Within ML-HSE06 hybrid DFT, Hg2Cu2Fe6Zn4Te [P21/m] is found to have an estimated band gap of 0.00 eV.
the 4H-SiC(0001)–AuGa interface was studied in ML-r²SCAN with HSE06 band edges (remark: this method failed a lab check), where its electron barrier equals 1.51 eV.
Within ML-r²SCAN with HSE06's shift, a-As18Sb13P30Te39 (at.%) (remark: a learned potential made the glass; this method failed a lab check) is found to have an estimated Tauc gap of 0.56 eV.
Within ML-r2SCAN meta-GGA, the Al(Ir) alloy at 750 K is found to have a free energy of segregation to grain boundaries of -0.62 eV.
Ga2HgSe3 [Pmma] was studied in ML-r²SCAN+rVV10, where its static dielectric constant equals 11.9.
Th3B6C5 [R3] was studied in ML-r2SCAN meta-GGA, where its formation energy equals -0.51 eV/atom.
Within ML-r2SCAN meta-GGA, In6Er11Ge4 [I4/mmm] (remark: 4f levels left out) is found to have an estimated band gap of 0.00 eV.
Within ML-r²SCAN with HSE06 band edges, the Si(100)–CuSe2 interface, with Pt segregated at the interface (remark: this method failed a lab check) is found to have an electron barrier of 0.37 eV.
Within ML-r²SCAN+rVV10 with HSE06 band edges, P21/m V2O5(001) on R-3m Sb2Te3(0001) is found to have a valence offset (film less substrate) of -2.59 eV.
amorphous Sb45As9Te46 was studied in ML-r²SCAN+rVV10 (remark: a learned potential made the glass), where its Young's modulus equals 22.7 GPa.
C11H12O5 [P1] (temperature: 300) was studied in ML-r2SCAN meta-GGA, where its mean lattice thermal conductivity with one isotope of each element at 300 K by the Boltzmann equation in r2SCAN equals 1.36 W/(m K).
the Fe23Hf6 (110) surface [Fm-3m] was studied in ML-RPBE, where its adsorption energy of H by RPBE equals -0.83 eV.
Within ML-r²SCAN with HSE06 band edges, the ZnSe(110)–YSi interface (remark: this method failed a lab check) is found to have an electron barrier of 0.49 eV.
BaSi6 on GaAs(001) was studied in ML-r²SCAN with HSE06 band edges (remark: this method failed a lab check), where its electron barrier equals 0.61 eV.
SrNiF6(11-20) (R-3m) with a Pt(100) (Fm-3m) overlayer was studied in ML-r²SCAN+rVV10 with HSE06 band edges (remark: this method failed a lab check), where its electron barrier equals 0.48 eV.
Within ML-r²SCAN+D4, a neutral vacancy on the sulfur sublattice (V(S)) in Pt4CuRbS12 [R3m] (sulfur-rich environment) is found to have a formation energy of 0.72 eV.
Within ML-r²SCAN+U, the Mo2Nb2Ni6O17 (10-10) surface [R32] (from the bulk band edges) is found to have an ionization energy of 7.29 eV.
Within ML-r2SCAN meta-GGA, HfTaCu2 [Fm-3m] is found to have a shear modulus of 41.9 GPa.
Within ML-r2SCAN meta-GGA, ZrOs on 6H-SiC(000-1) is found to have an interface energy of 2.07 J/m².
Within ML-r²SCAN+rVV10, a-Ge16Te21Se63 (at.%) (remark: a learned potential made the glass) is found to have a Young's modulus of 14.8 GPa.
The (010) surface of BaSnP4O8 [Pc] was studied in ML-r²SCAN+rVV10, where its surface energy equals 0.35 J/m2.
the Ga2ZnGeN4 (110) surface [Pmn21] was studied in ML-RPBE, where its adsorption energy of O by RPBE equals 2.40 eV.
Within ML-r2SCAN meta-GGA, a-(HfO2)0.68(PbO)0.21(SiO2)0.06(BaO)0.05 (remark: a learned potential made the glass) is found to have a static dielectric constant of 18.5.
a ZnSe0.5Te0.5/AlAs0.5625Sb0.4375 heterostructure, coherently strained to (001)-oriented InP was studied in ML-HSE06 + SOC (remark: this method failed a lab check), where its electron barrier from the first layer into the second equals 0.06 eV.